* Ti2CCl2/single-layer WSi2N4 junction: ML-r2SCAN+rVV10 ideal work of separation (unrelaxed) 0.29 J m-2
* Zr(0001)/single-layer GaS junction: ML-r2SCAN+rVV10 ideal work of separation (unrelaxed) 5.73 J m-2
* Ta2Se/single-layer phosphorene junction: ML-r2SCAN+rVV10 ideal work of separation (unrelaxed) 0.35 J m-2
* Co(10-10)/single-layer WSSe (S side down) junction: ML-r2SCAN+rVV10 ideal work of separation (unrelaxed) 1.12 J m-2
* Ta2Se/single-layer PdSe2 junction: ML-r2SCAN+rVV10 ideal work of separation (unrelaxed) 0.37 J m-2
* NbC(100)/single-layer PtTe2 junction: ML-r2SCAN+rVV10 ideal work of separation (unrelaxed) 0.88 J m-2
* Y(0001)/single-layer SnS2 junction: ML-r2SCAN+rVV10 ideal work of separation (unrelaxed) 8.66 J m-2
* Ni(100)/single-layer MoSe2 junction: ML-r2SCAN+rVV10 ideal work of separation (unrelaxed) 1.44 J m-2
* monolayer α-In2Se3 (tetrahedral In down) on Ru(10-10): ML-r2SCAN+rVV10 ideal work of separation (unrelaxed) 4.29 J m-2
* monolayer SnO on Ti3C2Cl2: ML-r2SCAN+rVV10 ideal work of separation (unrelaxed) 0.19 J m-2
* Pb(111)/single-layer GaS junction: ML-r2SCAN+rVV10 ideal work of separation (unrelaxed) 0.30 J m-2
* monolayer ZrS3 on Co(10-10): ML-r2SCAN+rVV10 ideal work of separation (unrelaxed) 3.31 J m-2
* Ru(0001)/single-layer SnS junction: ML-r2SCAN+rVV10 ideal work of separation (unrelaxed) 2.34 J m-2
* Rh(111)/single-layer MoSe2 junction: ML-r2SCAN+rVV10 ideal work of separation (unrelaxed) 1.45 J m-2
* Ti(11-20)/single-layer MoSSe (S side down) junction: ML-r2SCAN+rVV10 ideal work of separation (unrelaxed) 5.00 J m-2
* Rh(111)/single-layer phosphorene junction: ML-r2SCAN+rVV10 ideal work of separation (unrelaxed) 3.84 J m-2
* monolayer MoS2 on Sb(0001): ML-r2SCAN+rVV10 ideal work of separation (unrelaxed) 0.26 J m-2
* TiN(100)/single-layer MoSSe (S side down) junction: ML-r2SCAN+rVV10 ideal work of separation (unrelaxed) 0.82 J m-2
* TiC(100)/single-layer BiOBr junction: ML-r2SCAN+rVV10 ideal work of separation (unrelaxed) 0.33 J m-2
* Pb(100)/single-layer GaTe junction: ML-r2SCAN+rVV10 ideal work of separation (unrelaxed) 0.28 J m-2
* PtTe/single-layer MoSSe (S side down) junction: ML-r2SCAN+rVV10 ideal work of separation (unrelaxed) 0.34 J m-2
* monolayer PdS2 on IrO2(110): ML-r2SCAN+rVV10 ideal work of separation (unrelaxed) 0.80 J m-2
* Au(110)/single-layer BiOI junction: ML-r2SCAN+rVV10 ideal work of separation (unrelaxed) 0.52 J m-2
* AuIn2(111)/single-layer ZrSe2 junction: ML-r2SCAN+rVV10 ideal work of separation (unrelaxed) 0.57 J m-2
* Sb(01-12)/single-layer ZrS3 junction: ML-r2SCAN+rVV10 ideal work of separation (unrelaxed) 0.34 J m-2
* TaN(110)/single-layer BiOI junction: ML-r2SCAN+rVV10 ideal work of separation (unrelaxed) 1.20 J m-2
* Cu(110)/single-layer GaS junction: ML-r2SCAN+rVV10 ideal work of separation (unrelaxed) 0.75 J m-2
* Ru(0001)/single-layer phosphorene junction: ML-r2SCAN+rVV10 ideal work of separation (unrelaxed) 3.80 J m-2
* HfSiS/single-layer h-BN junction: ML-r2SCAN+rVV10 ideal work of separation (unrelaxed) 0.28 J m-2
* Sb(0001)/single-layer BiOCl junction: ML-r2SCAN+rVV10 ideal work of separation (unrelaxed) 0.24 J m-2
* monolayer h-BN on Ca2N: ML-r2SCAN+rVV10 ideal work of separation (unrelaxed) 0.42 J m-2
* CoSi2(111)/single-layer InSe junction: ML-r2SCAN+rVV10 ideal work of separation (unrelaxed) 0.32 J m-2